Calculated results with some random noise added

We ran approximate HSE06 on a nearest-neighbor pair of a vacant silicon site and the nitrogen vacancy in β-Si3N4 (remark: v_Si can rearrange into a lower defect) and found that its complex binding energy for total charge +2 is 3.73 eV.
When a nearest-neighbor pair of a F atom at an interstitial site and Ge at a Si site in silicon is calculated with approximate HSE06, the reaction energy gain for Ge_Si(0) + F_i(+1) → Ge_Si–F_i(+1) is -0.18 eV.
When a Ga_Si substitution paired with interstitial hydrogen in alpha-quartz SiO2 (P3221) is calculated with approximate HSE06, the energy gain upon Ga_Si(-1) + H_i(+1) → Ga_Si–H_i(0) is 2.01 eV.
When substitutional Nb on the Zr sublattice next to an O vacancy in monoclinic ZrO2 is calculated with approximate HSE06, the binding energy associated with Nb_Zr(-1) + v_O(-1) → Nb_Zr–v_O(-2) is 0.16 eV.